Compound, Symmetry, System, Functional, Remark, Ionization energy [eV]
CaAs2Si, P-1, (10-1) surface, ML-r2SCAN+rVV10, -, 4.20
C₁₅H₈O₄, P1̄, (101̄) face, ML-r2SCAN+U, -, 5.66
Gd2MoO5, P63/mmc, (0001) surface, ML-DFT-r2SCAN, -, 3.92
KNdCl₄, P4/mmm, (100) face, ML-r2SCAN+rVV10, 4f levels left out, 7.29
LuGa7Al8As8P8, P1, (010) surface, ML-r2SCAN+rVV10, -, 5.50
Ba2SiO4, Pnma, (001) surface, ML-DFT-r2SCAN, -, 4.15
Na₉HfTi₂O₁₂, Pnma, (101) face, ML-r2SCAN+U+rVV10, -, 4.69
In2SiF6, C2/m, (13-1) surface, ML-DFT-r2SCAN, -, 6.16
Hg₂GaBTe₄, I4̄2m, (101) face, ML-r2SCAN+rVV10, -, 5.11
NbSe₃Br, C2/m, (100) face, ML-r2SCAN+rVV10, -, 5.45
ZnCr2F7, Pnma, (010) surface, ML-DFT-r2SCAN, -, 5.77
Ag₂HgGeSeS₃, Pmn2₁, (010) face, ML-r2SCAN+rVV10, -, 5.58